A fitted model's guesses for known or invented materials (not first-principles results).

With ML-r2SCAN with hybrid band edges, we obtain for Si₃P₄ in contact with GaN (remark: a learned potential made the glass; this method failed a lab check) an electron barrier of 1.12 eV.
With ML-r2SCAN meta-GGA, we obtain for KBiIrO₆ (space group P312, #149) an electronic permittivity of 6.13.
With ML-r2SCAN meta-GGA, we obtain for Cd₉HfO₁₁ (space group Pmc2₁, #26) an electronic permittivity by r2SCAN of 5.20.
Calculations on the interface of InₓGa₁₋ₓAs (x = 0.375) with MgSe₁₋ₓTeₓ (x = 0.25), coherently strained to (001)-oriented In₀.₇₅Al₀.₂₅As with ML-HSE06 + SOC (remark: this method failed a lab check) yield an electron barrier from the first layer into the second of 1.18 eV.